Machine-learning estimates, not calculations

{"compound": "baddeleyite-type hafnium dioxide", "system": "Ca–Be defect pair (Ca_Hf–Beᵢ)", "method": "ML-estimated HSE06", "binding energy (positive if they attract) (between neutral defects) [eV]": 7.71}